Rough figures, taken from calculations and perturbed at random.

Method: approximate r²SCAN+rVV10 with HSE06 band edges; property: barrier height for holes going from HfSiO₄ to Y₂SiO₅; structure: a HfSiO₄(100)/Y₂SiO₅(101̄) stack; value: about -0.38 eV.
Modelling a nitrogen vacancy defect next to a boron antisite on the nitrogen site (Vac_N–B_N) in h-boron nitride with approximate HSE06, one finds that the pair binding energy for neutral defects (positive means attraction) is about 2.0 eV.
For reference, the approximate r²SCAN impurity energy in bulk Si₀.₅Ge₀.₅ relative to bulk germanium for substitutional S on Ge or Si sites at the Si₀.₅Ge₀.₅/Ge(001) interface (1.55 x 10^14 cm^-2) (remark: the alloy is an ordered stand-in) is -0.34 eV.
Approximate r²SCAN predicts the 3D migration energy Em (upper bound) for oxygen interstitial migration in β-trisilicon tetranitride (neutral charge state) to be about 1.3 eV.
The transition level (+1/-2) above Ev for nitrogen replacing oxygen next to nitrogen replacing oxygen (N_O–N_O) in hafnium zirconate (Pc, chemically ordered alloy), according to approximate HSE06, is 2.6 eV.
